* monoclinic Ca2Ge2NiPt (Pm): ML-r²SCAN estimated bandgap energy 0.0 eV
* trigonal Ga2N9Ta3W3 (P31m): ML-r²SCAN estimated bandgap energy 0.0 eV
* tetragonal ClLuO4W (P4/nmm): ML-r²SCAN estimated bandgap energy 4.2 eV
* hexagonal Ge3LaV (P6_3/mmc): ML-r2SCAN+rVV10 estimated bandgap energy 0.0 eV
* orthorhombic OSn4 (Pmma): ML-r²SCAN estimated bandgap energy 0.0 eV
* triclinic Cu2GeS2Se2Sr (P1): ML-r²SCAN estimated bandgap energy 1.1 eV
* monoclinic H8O24Pd4SeTe3 (Pm): ML-r²SCAN estimated bandgap energy 1.4 eV
* monoclinic Ba4O10Zr3 (C2/c): ML-r²SCAN estimated bandgap energy 3.9 eV
* orthorhombic BaCuInS3 (Cmcm): ML-r²SCAN estimated bandgap energy 0.8 eV
* CaPd3Cd2Bi2Sb2 (P2/m): ML-r²SCAN estimated bandgap energy 0.0 eV
* orthorhombic CsEuHgTe3 (Cmcm): ML-r2SCAN+rVV10 estimated bandgap energy 0.0 eV
* TiS (P-6m2): ML-r²SCAN estimated bandgap energy 0.0 eV